Properties predicted by machine learning for real and hypothetical materials (not calculations).

With ML-r2SCAN, we obtain for Sn$_5$Ga$_2$Ba$_5$ (C2/m, monoclinic) an E$_{coh}$ of 3.3 eV atom⁻¹.
Calculations on Bi$_8$SnBa$_4$ (Pmm2, orthorhombic) with ML-r2SCAN+rVV10 yield an E$_{coh}$ of 3.2 eV atom⁻¹.